Surrogate-model predictions

At the surrogate HSE06 level, the first-neighbour pair formed by Mo substituting for Al and a single Sr atom replacing Al in α-Al2O3 (remark: shallow levels aren't counted) shows a location of ε(+1/0) above the valence band edge of 3.13 eV.

According to estimated HSE06, the P_Si-Sr_Si pair in 4H-SiC (remark: shallow levels aren't counted) has a ε(0/-1) − E_V of 1.33 eV.

According to ML-predicted HSE06, B on In's site next to Be on In's site in zinc-blende InP (remark: shallow levels aren't counted) has a location of ε(+1/-1) above the valence band edge of 0.07 eV.

According to surrogate HSE06, an As atom occupying a N site next to F at a N site in wurtzite GaN in P63mc (remark: shallow levels aren't counted) has a +2/0 thermodynamic level (from VBM) of 2.37 eV.

According to ML-HSE06, the Mn_In-Sn_In complex in bixbyite In2O3 (remark: shallow levels aren't counted) has a thermodynamic +3/+2 level above the valence band of 0.2 eV.

According to ML-predicted HSE06, a nearest-neighbor pair of lanthanum replacing a boron atom and boron at a nitrogen site in h-BN in P63/mmc (remark: shallow levels aren't counted) has a transition level above valence band (+1/0) of 2.19 eV.

According to ML-HSE06, a complex of substitutional Al on the Zr sublattice and an extra, interstitial Co atom in Hf0.5Zr0.5O2 in hafnia's polar orthorhombic form, with Hf and Zr in alternate (001) planes (remark: shallow levels aren't counted) has a +2/+1 charge-state transition energy above the VBM of 1.81 eV.

According to surrogate HSE06, a defect pair of a germanium substitutional on zinc and vanadium at an interstitial site in zinc oxide ZnO (remark: shallow levels aren't counted) has a (+2/+3) triple donor level above the valence band of 1.5 eV.

At the estimated HSE06 level, the Mn interstitial next to S substituting for C in C in Fd-3m (remark: shallow levels aren't counted) shows a transition level for +4/+3 relative to the VBM of 0.16 eV.

According to surrogate HSE06, one Sn atom in place of a host Hf atom immediately neighbouring a single Lu atom replacing Hf in monoclinic HfO2 (remark: shallow levels aren't counted) has a position of the +1/0 level above the VBM of 0.24 eV.

According to surrogate HSE06, the Be_Ge-Cl_i pair in alpha-quartz GeO2 in P3121 (remark: shallow levels aren't counted) has a thermodynamic 0/-1 level above the valence band of 2.06 eV.

At the ML-HSE06 level, the Mo_Zr-Si_Zr pair in monoclinic ZrO2 (remark: shallow levels aren't counted) shows a transition level above valence band (-2/-3) of 5.12 eV.

According to surrogate HSE06, the nearest-neighbour configuration of the Ti_Ga substitutional defect and an extra Co atom between lattice sites in β-Ga2O3 in C2/m (remark: shallow levels aren't counted) has a transition level above valence band (+2/+1) of 3.06 eV.

According to ML-predicted HSE06, a complex of I substituting for O and Sn in place of one Hf atom in hafnon, HfSiO4 (remark: shallow levels aren't counted) has a ε(-1/-2) − E_V of 6.62 eV.

According to ML-predicted HSE06, a complex of Al at a N site and As substituting for N in wurtzite AlN (remark: shallow levels aren't counted) has a E(+1/0) − E_VBM of 3.23 eV.

According to ML-HSE06, the nearest-neighbour pair of a single As atom replacing N and La substituting for Si in β-Si3N4 (remark: shallow levels aren't counted) has a transition level above valence band (+3/+1) of 0.77 eV.

At the estimated HSE06 level, a complex of one Fe atom in an interstitial position and one Cr atom in an interstitial position at nearest-neighbour separation in low quartz (SiO2) (remark: shallow levels aren't counted) shows a transition level above valence band (+3/+2) of 1.37 eV.

According to ML-estimated HSE06, C on O's site next to interstitial O in A-type La2O3 (remark: shallow levels aren't counted) has a +2/0 ionization level above the VBM of 3.38 eV.